formula	theory	remark	work of separation per unit area [J m⁻²]
V<sub>2</sub>B<sub>3</sub>(010) (Cmcm) on a BaSnO<sub>3</sub>(110) (Pm-3m) substrate, coincidence cell 3	ML-r²SCAN+rVV10	this method failed a lab check	3.0
Ta<sub>2</sub>Si(101) (I4/mcm) on a LaMg<sub>3</sub>(100) (Fm-3m) substrate	ML-r²SCAN+rVV10	this method failed a lab check	2.7
Cmcm TiSi2(021) on I4/mmm Li2CN2(101)	ML-r²SCAN+rVV10	this method failed a lab check	0.5
RuAl(110) (Pm-3m) on a Sr<sub>2</sub>Ta<sub>2</sub>O<sub>7</sub>(010) (Cmcm) substrate	ML-r²SCAN+rVV10	this method failed a lab check	1.0
ZnFe<sub>2</sub>O<sub>4</sub>(110) (Fd-3m) on a ZnSe(110) (F-43m) substrate	ML-r²SCAN+rVV10	this method failed a lab check	1.0
AlInN<sub>2</sub>(100) (Pmc2<sub>1</sub>) [wurtzite (11-20)] on a HfS<sub>2</sub>(0001) (P-3m1) substrate	ML-r²SCAN+rVV10	this method failed a lab check	0.4
BAs(110) (F-43m) on a PbS(100) (Fm-3m) substrate, coincidence cell 2	ML-r²SCAN+rVV10	this method failed a lab check	0.5
Ag(110) (Fm-3m) on a MgPdF<sub>6</sub>(0001) (R-3) substrate	ML-r²SCAN+rVV10	this method failed a lab check	2.2